Crystal & Space group & Theory & Result \\
\hline
VN$_{2}$O$_{3}$ & Pmmn & ML-r2SCAN+rVV10 & m$_{h}$ 5 mₑ \\
Er$_{4}$O$_{4}$S$_{3}$ & Amm2 & ML-r2SCAN+rVV10, averaged at 300 K & avg. m$_{h}$* 0.8 mₑ \\
Sc$_{2}$La$_{4}$Rb$_{3}$Cs$_{3}$Te$_{12}$ & P1 & ML-r2SCAN+rVV10 & m$_{h}$ 1.1 mₑ \\
ScYSiO$_{5}$ & C2/c & ML-r²SCAN & m$_{h}$ 2.4 mₑ \\